{"formula": "Na2CaZnAs2", "sg": "No. 26", "xc": "ML-r²SCAN+rVV10", "hydrostatic bulk modulus [GPa]": 42}
{"formula": "Zr2La2Ir", "sg": "No. 71", "xc": "ML-r2SCAN meta-GGA", "hydrostatic bulk modulus [GPa]": 59}
{"formula": "YOs4As12", "sg": "Im-3", "xc": "ML-r2SCAN meta-GGA", "hydrostatic bulk modulus [GPa]": 149}
{"formula": "CaHf2ZrN4", "sg": "P63/mmc", "xc": "ML-r2SCAN meta-GGA", "hydrostatic bulk modulus [GPa]": 219}
{"formula": "Y5Ti15Bi12Au4", "sg": "No. 164", "xc": "ML-r2SCAN meta-GGA", "hydrostatic bulk modulus [GPa]": 83}
{"formula": "Ba2MnCr9", "sg": "No. 123", "xc": "ML-r2SCAN meta-GGA", "hydrostatic bulk modulus [GPa]": 41}
{"formula": "ScHf5N5", "sg": "C2/m", "xc": "ML-r2SCAN meta-GGA", "hydrostatic bulk modulus [GPa]": 240}
{"formula": "BiSbMo6Se10", "sg": "Cm", "xc": "ML-r²SCAN+rVV10", "hydrostatic bulk modulus [GPa]": 52}